An isolated Pt solute atom in Bi [C2/m, no. 12] was studied in ML-r²SCAN+rVV10, where its heat of solution from its element equals 0.3 eV.
La₂ZnBiSe₆ [R3̄, no. 148] was studied in ML-DFT-r2SCAN, where its plasma frequency equals 1.9 eV.
Mg₄Zn₆Cu₆Te₉S₇ [P2₁2₁2₁, no. 19] was studied in ML-DFT-r2SCAN, where its formation energy equals -0.7 eV/atom.
Within ML-DFT-HSE06, a native selenium interstitial in MgHg₃Se₄ [I4̄2m, no. 121] (remark: further charges may be stable) is found to have a transition level above valence band (+1/0) of 0.4 eV.
A neutral germanium monovacancy in BaSc₂Ge₂ [I4/mmm, no. 139] (under germanium-rich conditions) was studied in ML-DFT-r2SCAN, where its formation energy equals 3.0 eV.
Zr₂SiN₄ [Pbam, no. 55] was studied in ML-r²SCAN+U (remark: without LO-TO splitting), where its highest zone-center phonon frequency equals 785 cm-1.
Within ML-DFT-r2SCAN, the MgNi₂O₄(100) surface [Fd3̄m, no. 227] is found to have an adsorption energy of N by r2SCAN of 1.9 eV.
Within ML-DFT-r2SCAN, the crystalline TiZrN₂/amorphous Al₂O₃ interface (remark: a learned potential made the glass) is found to have a unrelaxed work of separation of 1.6 J/m².
P63/mmc MoTe2(0001) on P-4m2 CdZnTe2(100) [zincblende (110)] was studied in ML-r²SCAN+rVV10 (remark: this method failed a lab check), where its work of separation equals 0.2 J/m².
W(110) on Ni2B(101) (CuAl2 structure) was studied in ML-r²SCAN+rVV10 (remark: this method failed a lab check), where its work of separation equals 5.2 J/m².
Ba₃Si₇As₁₀ [P2₁/m, no. 11] was studied in ML-r²SCAN+rVV10, where its formation energy equals -0.5 eV/atom.
CuSn(PO₄)₂ [P2₁/m, no. 11] was studied in ML-DFT-r2SCAN, where its formation energy equals -2.0 eV/atom.